Approximate values from a learned model for real and hypothetical materials (not calculations):

Crystal  Method  Remark  Formation energy per atom [eV atom⁻¹]
amorphous As82Al18 oxide  ML-DFT (r2SCAN)  a learned potential made the glass  -2.05
Ge–Si–Se glass (11 at.% Ge, 21 at.% Si and 68 at.% Se)  ML-r2SCAN+D3  a learned potential made the glass  -0.31
amorphous Si43Sc36Mg21 oxide  ML-DFT (r2SCAN)  a learned potential made the glass  -3.20
amorphous S30As18Se52  ML-r2SCAN+D3  a learned potential made the glass  0.03
AlSiLaON glass (20.7 at.% Al, 14.6 at.% Si, 3.1 at.% La, 55.5 at.% O and 6.2 at.% N)  ML-DFT (r2SCAN)  a learned potential made the glass  -2.88
magnesium silicon scandium oxide glass (Si/(Mg+Si+Sc) = 0.32, Sc/(Mg+Si+Sc) = 0.22)  ML-DFT (r2SCAN)  a learned potential made the glass  -3.11
amorphous La65Sb35 oxide  ML-DFT (r2SCAN)  a learned potential made the glass  -2.92
Si–As–S glass (13 at.% Si, 10 at.% As and 77 at.% S)  ML-r2SCAN+D3  a learned potential made the glass  -0.23
amorphous Sr66Si26La8 oxide  ML-DFT (r2SCAN)  a learned potential made the glass  -3.17
amorphous Al65Ga35 oxide  ML-DFT (r2SCAN)  a learned potential made the glass  -2.81
silicon tantalum oxide glass (Ta/(Si+Ta) = 0.18)  ML-DFT (r2SCAN)  a learned potential made the glass  -2.92
amorphous As58Ta42 oxynitride with 36% N  ML-DFT (r2SCAN)  a learned potential made the glass  -1.73
Ga–Ge–Si–S glass (22 at.% Ga, 25 at.% Ge, 18 at.% Si and 35 at.% S)  ML-r2SCAN+D3  a learned potential made the glass  -0.29
amorphous S56Ta44 oxide  ML-DFT (r2SCAN)  a learned potential made the glass  -2.42
Si–Sb–Se glass (33 at.% Si, 30 at.% Sb and 37 at.% Se)  ML-r2SCAN+D3  a learned potential made the glass  -0.09
SiAlSrON glass (22.4 at.% Si, 11.8 at.% Al, 5.1 at.% Sr, 47.4 at.% O and 13.4 at.% N)  ML-DFT (r2SCAN)  a learned potential made the glass  -2.59
Ge–Sb–Se–S glass (15 at.% Ge, 14 at.% Sb, 60 at.% Se and 11 at.% S)  ML-r2SCAN+D3  a learned potential made the glass  -0.14
Ge–As–Te–Se glass (43 at.% Ge, 8 at.% As, 23 at.% Te and 26 at.% Se)  ML-r2SCAN+D3  a learned potential made the glass  -0.01
amorphous Si83Cr17 oxynitride with 40% N  ML-DFT (r2SCAN)  a learned potential made the glass  -2.02
germanium yttrium aluminum oxide glass (Y/(Ge+Y+Al) = 0.35, Al/(Ge+Y+Al) = 0.16)  ML-DFT (r2SCAN)  a learned potential made the glass  -2.82
silicon tantalum oxide glass (Ta/(Si+Ta) = 0.42)  ML-DFT (r2SCAN)  a learned potential made the glass  -2.92
Ga–Si–S glass (75 at.% Ga, 10 at.% Si and 15 at.% S)  ML-r2SCAN+D3  a learned potential made the glass  -0.44
amorphous Mg66Ge21Al13 oxide  ML-DFT (r2SCAN)  a learned potential made the glass  -2.69
Ga–Ge–Si–Te–S glass (4 at.% Ga, 20 at.% Ge, 11 at.% Si, 45 at.% Te and 20 at.% S)  ML-r2SCAN+D3  a learned potential made the glass  -0.15
amorphous As38Al38Y24 oxynitride with 40% N  ML-DFT (r2SCAN)  a learned potential made the glass  -2.15
Si–Sb–Te–Se glass (27 at.% Si, 15 at.% Sb, 49 at.% Te and 9 at.% Se)  ML-r2SCAN+D3  a learned potential made the glass  -0.04
amorphous La53Si47 oxynitride with 36% N  ML-DFT (r2SCAN)  a learned potential made the glass  -2.65
Ga–Ge–S glass (11 at.% Ga, 37 at.% Ge and 52 at.% S)  ML-r2SCAN+D3  a learned potential made the glass  -0.29
amorphous Ge20Al12Te52S16  ML-r2SCAN+D3  a learned potential made the glass  -0.20
SiMgON glass (32.7 at.% Si, 3.2 at.% Mg, 55.1 at.% O and 9 at.% N)  ML-DFT (r2SCAN)  a learned potential made the glass  -2.59
amorphous Si93Ru7 oxide  ML-DFT (r2SCAN)  a learned potential made the glass  -2.83
GaMgON glass (30.5 at.% Ga, 15 at.% Mg, 42 at.% O and 12.5 at.% N)  ML-DFT (r2SCAN)  a learned potential made the glass  -1.99